# A fitted model's guesses (not first-principles results)

compound & symmetry & case & functional & remark & result \\
\hline
PaCsSe$_{2}$Cl & P2$_{1}$, monoclinic & - & ML-r²SCAN+rVV10 & - & magnetic moment 0.031 μB per atom \\
IrIn$_{3}$Hf$_{12}$I$_{2}$ & P-4m2, tetragonal & - & ML-DFT-r2SCAN & - & absorption of a small sphere in water (700 to 1350 nm) 5.00 μm²/μm³ \\
ScPrCa$_{2}$Te$_{4}$ & R3m, rhombohedral & - & ML-r²SCAN+rVV10 & - & mean interband ε2 from 800 to 2500 nm 5.9 \\
Ir$_{6}$CuCa$_{5}$ & Immm, orthorhombic & - & ML-DFT-r2SCAN & - & Poisson ratio 0.331 \\
Ta$_{2}$CaF$_{12}$ & P-4m2, tetragonal & - & ML-r²SCAN+rVV10 shifted to the HSE06 gap & - & direct absorption at 589 nm 0.0 per μm \\
TlSi$_{2}$AtO$_{7}$ & R3m, rhombohedral & - & ML-DFT-r2SCAN & - & hole mass (in the ab plane) 3.7 m_e \\
BaF$_{2}$ & Pnma, orthorhombic & point defect V$_{\mathrm{F}}$ & ML-DFT-HSE06 & further charges may be stable & transition level below conduction band (+1/0) 2.55 eV \\
Ta$_{2}$Pt$_{3}$Ge$_{3}$ & P6$_{3}$/mcm, hexagonal & - & ML-DFT-r2SCAN & - & elastic constant (C12) 172 GPa \\
a-Si$_{75}$C$_{6}$H$_{19}$ (mass density 2.381 g cm⁻³) & - & - & ML-r²SCAN+rVV10 & a learned potential made the glass & mean bond length 2.288 Å \\
UCuSr$_{2}$O$_{6}$ & I4/m, tetragonal & - & ML-r²SCAN+U & - & largest spin moment within a sphere 0.74 μB \\
C$_{10}$H$_{16}$Li$_{4}$W$_{2}$O$_{10}$ & P-1, triclinic & - & ML-r²SCAN and r²SCAN+rVV10 & - & reflectance below the gap 0.0589 \\
NiZn5 & P-62m & - & ML-DFT-r2SCAN & - & interband ε2 (1.5 eV) 11.0 \\
TaNiPd2 & Pmmn & - & ML-DFT-r2SCAN & - & lowest plasmon 11.7 eV \\
Cu$_{2}$K$_{2}$Ge$_{8}$O$_{19}$ & P2$_{1}$/m, monoclinic & - & ML-DFT-r2SCAN & - & longitudinal sound speed 4.86 km/s \\
PtCaSi$_{3}$ & I4mm, tetragonal & - & ML-DFT-r2SCAN & - & interband ε2 (1 eV) 39.4 \\
MnVO$_{4}$·H$_{2}$O & C2/c, monoclinic & - & ML-DFT-r2SCAN & - & elastic constant (C44) 31.5 GPa \\
Pd$_{4}$IrNi$_{3}$Sr$_{2}$ & P4/nmm, tetragonal & - & ML-DFT-r2SCAN & - & resistivity times mean free path along best axis 14.9 ×10⁻¹⁶ Ω m² \\
Ti$_{4}$Co$_{3}$CaO$_{12}$ & R3, rhombohedral & - & ML-r²SCAN+U & - & log moment slope with log volume 0.08 \\
NpBi$_{3}$Rb$_{3}$Se$_{8}$ & R-3m, rhombohedral & - & ML-r²SCAN+rVV10 & - & hole mass (in the ab plane) 2.10 m_e \\
Sr5Ca2CoGeRuAu6 & P21/m & - & ML-DFT-r2SCAN & - & interband ε2 (0.5 eV) 52 \\
Ta$_{17}$SrH$_{15}$ & C2, monoclinic & - & ML-DFT-r2SCAN & - & permittivity at 633 nm (ε1) 2.4 \\
Ga$_{3}$Cu$_{2}$Mg$_{2}$ & C2/m, monoclinic & - & ML-DFT-r2SCAN & - & highest plasma frequency 7.23 eV \\
KFeMo2O8 & P-3m1 & - & ML-r²SCAN+U shifted to the HSE06 gap & - & refractive index at long wavelengths 1.91 \\
Ba4CaSb5Sn & P-6m2 & - & ML-DFT-r2SCAN & - & cohesive energy with spin-orbit coupling 3.45 eV/atom \\